Estimated by a model fitted to DFT

Within ML-predicted HSE06, the (W(Hf) + C(O)) complex in monoclinic HfO2 (remark: shallow levels aren't counted) is found to have a transition level above valence band (+8/+6) of 1.33 eV. Re on Sn's site next to a vacancy of Sn in rutile SnO2 was studied in surrogate HSE06, where its binding energy (positive if they attract) (Fermi level at mid-gap) equals 2.47 eV. Within ML-predicted HSE06, As on Hf's site next to a vacancy of Si in HfSiO4 (I41/amd) is found to have a binding energy (positive if they attract) (Fermi level at the conduction band's bottom) of -2.35 eV. The (Se(Si) + Pd(Si)) complex in Si was studied in ML-HSE06, where its binding energy (positive if they attract) (Pd_Si(0) + Se_Si(+2) → Pd_Si–Se_Si(+2)) equals 1.06 eV. The (Si(Ga) + La(Ga)) complex in CuAu-I ordered InGaAs2 (compositionally ordered alloy) was studied in ML-estimated HSE06, where its binding energy (positive if they attract) (between neutral defects) equals 0.11 eV. Within surrogate HSE06, the (F(i) + Sb(Zr)) complex in baddeleyite (ZrO2) is found to have a binding energy (positive if they attract) (Sb_Zr(+1) + F_i(0) → Sb_Zr–F_i(+1)) of 0 eV. The (Cu(i) + La(Al)) complex in alpha-Al2O3 (R-3c) was studied in estimated HSE06 (remark: shallow levels aren't counted), where its transition level above valence band (+1/-1) equals 7.01 eV. The (Si(Ga) + Ca(Ga)) complex in monoclinic InGaZnO4 (P2/m) (compositionally ordered alloy) was studied in ML-predicted HSE06, where its binding energy (positive if they attract) (Fermi level at mid-gap) equals 0.56 eV. The (Si(N) + La(Al)) complex in AlN was studied in surrogate HSE06, where its binding energy (positive if they attract) (between neutral defects) equals 0.45 eV. Within ML-estimated HSE06, the (F(i) + Re(Sc)) complex in bixbyite Sc2O3 is found to have a binding energy (positive if they attract) (Re_Sc(+3) + F_i(0) → Re_Sc–F_i(+3)) of -0.02 eV. A vanadium interstitial defect neighboring a Sn atom occupying a Ga lattice site in GaAs was studied in ML-predicted HSE06, where its binding energy (positive if they attract) (Sn_Ga(+1) + vanadium_i(+1) → Sn_Ga–vanadium_i(+2)) equals -0.24 eV. In on W's site next to N on S's site in 2H-WS2 (P63/mmc) was studied in ML-HSE06, where its binding energy (positive if they attract) (In_W(-1) + N_S(-1) → In_W–N_S(-2)) equals -0.18 eV. Within ML-predicted HSE06, Ag on Ce's site next to C on Ce's site in ceria (CeO2) (Fm-3m) is found to have a binding energy (positive if they attract) (Ag_Ce(0) + C_Ce(+2) → Ag_Ce–C_Ce(+2)) of 1.34 eV. Within ML-r2SCAN, diffusion of interstitial Cr in ordered ferroelectric HfZrO4 (q = +1) is found to have a migration barrier of 2.21 eV. The (Zr(B) + Be(B)) complex in cubic BN (F-43m) was studied in estimated HSE06, where its binding energy (positive if they attract) (Fermi level at the conduction band's bottom) equals -0.31 eV. Within ML-HSE06, the (Cr(i) + Al(C)) complex in cubic C (Fd-3m) is found to have a binding energy (positive if they attract) (Al_C(-1) + Cr_i(0) → Al_C–Cr_i(-1)) of 1.22 eV.